Estimated by a model fitted to DFT

estimated HSE06 run on α-tin monoxide [P4/nmm], pair made of Sn-site In and Sn-site Mn (In_{Sn}–Mn_{Sn}) finished: binding energy Eb (In_{Sn}[−] + Mn_{Sn}[+] ⇌ (In_{Sn}-Mn_{Sn})[0], positive = bound) = 0.36 eV
surrogate HSE06 run on 4H-SiC [P63mc], B on C's site next to Zn on Si's site (remark: shallow levels aren't counted) finished: E(+/0) - E_VBM = 0.28 eV
estimated r2SCAN run on BAs [F-43m], Ta migration by the vacancy mechanism, zinc-blende, on B's site, paired with a vacancy of B, charge +2 finished: migration barrier = 3.96 eV
ML-estimated r2SCAN run on β-gallium oxide, interstitial He diffusion, net charge 0 finished: migration barrier = 0.45 eV